Estimates, from a fitted model

For each compound: ML-estimated bandgap [electronvolts]; ML-estimated bulk modulus [GPa]; ML-estimated characteristic Debye temperature [K]; ML-estimated formation energy [eV/atom]; ML-estimated atomic volume [Å³ per atom]
BaAg2Ge0.2Si0.8Se4 = 1.76 42.2 178 -0.88 26
CuGa0.5In1.5S3.5 = 1.63 66 274 -0.69 21
TbCuS0.5Se1.5 = 1.80 68 247 -1.45 21
V2S5 = 0.79 40.8 326 -0.83 18.3
KLu7Se11 = 1.92 52 198 -1.99 27
LuIn(FeO3)2 = 1.75 180 463 -2.31 11.6
AgTb9(Zn2Se9)2 = 1.93 62 233 -1.69 25
N2SeS2F2 = 2.80 11.9 177 -0.28 18.2